ML-DFT-HSE06 predicts that a F substitutional on O in lithium palladium oxide Li2PdO2 (space group Immm, No. 71) (remark: further charges may be stable) has a transition level above valence band (+1/0) of 1.7 eV.
ML-DFT-HSE06 gives a Na-on-Nb antisite defect in Na2PNbO6 (space group R3, No. 146) (remark: further charges may be stable) a transition level above valence band (+1/0) of 1.3 eV.